Formula; Space group; Case; Functional; Remark; Result
monoclinic Ca4 Cl1 F1 P2; #15; -; ML-DFT-r2SCAN; -; mean electron effective mass 0.57 m_e
triclinic Ag1 Cs7 La6 S16 Y2; #2; -; ML-r²SCAN+rVV10; -; mean electron effective mass 0.83 m_e
orthorhombic Ag1 Ba4 In1 O6; #63; O self-interstitial, in the growth limit that most favours this defect; ML-r²SCAN with HSE06 band edges; further charges may be stable; formation energy with Fermi level in mid gap 0.85 eV
monoclinic ordered Sr0.25Ca1.75PaN3; #4; -; ML-DFT-r2SCAN; without LO-TO splitting; highest zone-center phonon frequency 654 cm-1